crystalline Pt3YN4 on an a-HfO2 substrate
functional: ML-r2SCAN meta-GGA
remark: a learned potential made the glass; this method failed a lab check
effective work function: 4.3 eV

Cu3Au (111)/corundum-structured Al2O3 (0001) stack
functional: ML-r²SCAN+rVV10 with HSE06 band edges
n-type SBH: 5.3 eV